Neither calculated nor measured, every value below is a machine-learned model's estimate of what the named method would find. Some random noise has been added.

With exchange and correlation described by ML-estimated r2SCAN meta-GGA, the bulk-to-interface transfer energy (dopant energy at the best interface site minus that in the semiconductor) for substitutional boron at the boundary between Si(110) and a film of Sc<sub>3</sub>RuC<sub>4</sub> (remark: an idealized interface) is -0.6 eV.
For the segregation energy (minimum dopant energy over interface sites minus its energy within the semiconductor) for sulfur on a host lattice site at the plane of contact between HfRh and Si(111) (remark: an idealized interface), the ML-estimated r2SCAN meta-GGA value is about -2.4 eV.
If you need the best-site segregation energy (interface minus semiconductor interior) for the antimony-on-Si substitution at the plane of contact between ErBi and Si(110) (remark: an idealized interface), ML-estimated r2SCAN meta-GGA gives about -0.95 eV.
Within ML-estimated r2SCAN meta-GGA, the dopant segregation energy (positive if the dopant prefers the semiconductor interior to every interface site) for the gold interstitial placed at the Ru (hcp)-on-Ge(111) interface (remark: an idealized interface) comes to -2.6 eV.
In this work, the interface segregation energy (lowest-energy interface site minus semiconductor bulk site) for the MgPd/Si(111) interface with carbon substituting for Si (remark: an idealized interface) at the ML-estimated r2SCAN meta-GGA level is about -0.2 eV.
Estimated segregation energy (energy change on moving the dopant from inside the semiconductor to its most stable interface site) for the HfMo<sub>2</sub> (relaxed from COD 1522747)/Si(001) heterointerface hosting a single selenium atom replacing Si (remark: an idealized interface) (ML-estimated r2SCAN meta-GGA): -3.0 eV.
Q: What is the ML-estimated r2SCAN meta-GGA best-site segregation energy for an extra carbon atom between lattice sites at the Ge(111) face beneath a layer of NiSi (remark: an idealized interface)? A: -1.5 eV.
In the case of an extra iron atom between lattice sites at the junction of Li (bcc) and SiGe(110) (remark: an idealized interface), the segregation energy (dopant energy at the best interface site minus that inside the semiconductor) from ML-estimated r2SCAN meta-GGA is -0.64 eV.
For reference, the ML-estimated r2SCAN meta-GGA best-site segregation energy for the Nb_i defect where LaGa<sub>2</sub> (relaxed from COD 8101139) meets Ge(001) (remark: an idealized interface) is -2.32 eV.
The ML-estimated r2SCAN meta-GGA prediction for the best-site segregation energy of Tl (hcp) on Si(001) with interstitial boron at the interface (remark: an idealized interface) is about -3.29 eV.
ML-estimated r2SCAN meta-GGA | the molybdenum interstitial at the junction of Nb and SiGe(110) (remark: an idealized interface) | best-site segregation energy | about -2.2 eV
